Estimates, from a fitted model

# ML-estimated formation enthalpy [eV/atom]
BIG (Fe5Bi3O12) | -1.54
Cs12As4S13 | -1.16
CaBi | -0.88
NaFe2O4 (Pnma) | -1.69
Ga2InC3Br3N6 | -0.21
Mo7C3 (Pnma) | -0.13
HSe6 | 0.07
K2GeCl6 | -1.63
HgO3Os | -0.89
CsGaH4 | -0.25
Nb2Co | -0.13
C3N (Cmmm) | 0.19
Sr3O4 | -2.72
S18O49 | -1.21
MgS3 (Pm-3m) | -0.84
YN0.188O0.752 | -2.91